Surrogate-model predictions for known or invented materials (not simulated directly).

1. Cr16H20Cu2MgN2O22 (space group P-1): ML-r2SCAN+rVV10 distance to the next conduction band of its spin 0.03 eV